{"formula": "barium aluminum titanium oxide (BaAl2TiO6)", "sg": "C2/c", "case": "(001) surface plane", "xc": "an ML model of the study of adsorption in HSE06+D4 (starting from r²SCAN's structures)", "ΔE_F* (HSE06+D4) [eV]": 1.8}
{"formula": "CaY2Sb2SO11", "sg": "I4_1/a", "case": "point defect Pd_Y", "xc": "an ML model of the study of a defect (r²SCAN, against HSE06's band edges)", "remark": "further charges may be stable", "E_form (mid-gap Fermi level, growth conditions favoring the defect) [eV]": 1.3}
{"formula": "barium nickel oxide (BaNiO2)", "sg": "Cmcm", "case": "point defect Cl_O", "xc": "ML-r²SCAN with HSE06 band edges", "remark": "further charges may be stable", "(0/-) charge transition level above the VBM [eV]": 2.1}
{"formula": "C14H13N3O6", "sg": "P-4", "xc": "ML-HSE", "estimated band gap [eV]": 3.5}
{"formula": "Sn (100) coating on CaCO3 (10−14)", "xc": "ML-r²SCAN+rVV10", "remark": "this method failed a lab check", "interfacial work of separation [J/m2]": 0.4}
{"formula": "Rh8B2As", "sg": "C2/m", "xc": "ML-r²SCAN", "heat of formation [eV per atom]": -0.3}
{"formula": "Nb0.63Se0.2Ti0.09S0.08 glass", "xc": "ML-r²SCAN+rVV10", "remark": "a learned potential made the glass", "ΔEf [eV per atom]": -0.5}
{"formula": "chalcopyrite MgSnP2", "xc": "ML-r²SCAN, quasi-harmonic to first order", "mean linear thermal expansion coefficient at 300 K from r2SCAN [ppm/K]": 4}